Compound, Symmetry, Method, Estimated band gap [eV]
Hg2HfO4, "Imma, orthorhombic", ML-r²SCAN, 0.70
Ge13B12N, "R3, rhombohedral", ML-r²SCAN, 0.00
AlAsZn, F-43m, ML-r²SCAN, 0.04
CaZn3Sn4GeO14, "C2/m, monoclinic", ML-r²SCANh, 3.02
CuRu2TiO7, "P2/m, monoclinic", ML-r²SCAN+U, 0.07
KY8Zr8Te5, "Cm, monoclinic", ML-r²SCAN, 0.00
Ba3Pd7Si2, "Cmmm, orthorhombic", ML-r²SCAN, 0.00
Mn3RuP4, "Pm, monoclinic", ML-r²SCAN, 0.00